# Learned estimates of DFT results for real and hypothetical materials

Calculations on CaGe3Si4 [P-3m1, no. 164] with ML-DFT (r2SCAN) yield a formation energy from the elements of -0.16 eV atom⁻¹.

With ML-DFT (r2SCAN), we obtain for NiCr6Ce2Ge6 [Pm, no. 6] a Drude plasma frequency of 1.37 eV.